ML-r2SCAN with HSE06's shift gives Al₀.₈Si₀.₁₁K₀.₀₉O₁.₄₆₅ glass (remark: a learned potential made the glass; this method failed a lab check) an estimated Tauc gap of 5.60 eV.
ML-HSE06 + spin-orbit coupling gives MgTe/InSb on In0.5625Al0.4375Sb(001) (remark: this method failed a lab check) a band offset CBM(InSb) − CBM(MgTe) of -1.27 eV.
ML-r2SCAN+D3 gives amorphous As16Sb18Te66 (remark: a learned potential made the glass) a formation energy of 0.06 eV atom⁻¹.
ML-r2SCAN+rVV10 predicts that Ge₂₁Sb₁₉Se₆₀ glass (remark: a learned potential made the glass) has a density of 4.66 g/cm³.
ML-r²SCAN predicts that Hf₂RhIn [P4/mmm, no. 123] has an estimated band gap of 0.00 eV.
ML-HSE06 + spin-orbit coupling predicts that In0.1875Ga0.8125As0.3125Sb0.6875/ZnSe0.0625Te0.9375 on InAs(001) (remark: this method failed a lab check) has a band offset VBM(In₀.₁₈₇₅Ga₀.₈₁₂₅As₀.₃₁₂₅Sb₀.₆₈₇₅) − VBM(ZnSe₀.₀₆₂₅Te₀.₉₃₇₅) of 0.64 eV.
an ML model of the study of adsorption in HSE06+D4 (starting from r2SCAN's structures) predicts that a (110) slab of LiSr₂BrO₆ [Fm3̄m, no. 225] has an adsorption energy of oxygen from HSE06 with the D4 dispersion correction of 2.94 eV.
ML-r2SCAN+rVV10 with HSE06 band edges predicts that 1L-MoTe₂ supported on Ti₂CCl₂ (remark: this method failed a lab check) has an n-type SBH of 0.96 eV.
ML-r²SCAN gives SiMgCaOxNy glass (Si:Mg:Ca = 58:34:8, O:N = 92:8) (remark: a learned potential made the glass) a static relative permittivity ε_r of 7.14.
ML-r²SCAN predicts that a single palladium impurity atom in bct In has a solution energy relative to the elemental solute of -0.47 eV.
ML-r²SCAN predicts that VNi₂ on ZnSe (001) has an interfacial energy per unit area (γ_int) of 1.32 J/m2.
ML-r2SCAN with HSE06 band edges predicts that interstitial Ca in Ca2(CO2)O2 [P-3m1] (remark: further charges may be stable) has a (0/−1) charge transition level above the VBM of 5.27 eV.